Estimates, from a fitted model

Property summary for KAl5C4SeN2: ML-estimated E_g, 2.19 eV.
GeBIr's ML-estimated Debye temperature is 635 K.
We note that Br2O5 has an ML-estimated enthalpy of formation of 0.05 eV/atom.
# ML-estimated Debye temperature Θ_D of Gd2Ni21Ge6: 410 K
Meanwhile, the ML-estimated band gap of Na2Hg3Ge2Se5.6S2.4 is 2.1 eV.